At the ML-r2SCAN with HSE06's shift level, amorphous HfO2-Al2O3-SrO (22 mol% Al2O3 and 17.1 mol% SrO, balance HfO2) (remark: a learned potential made the glass; this method failed a lab check) shows an estimated optical band gap E_g from the Tauc plot of 5.68 eV.
According to ML-r2SCAN+U and HSE06, monoclinic CuMgCoF6 (C2/c) has a low-frequency dielectric constant of 6.13.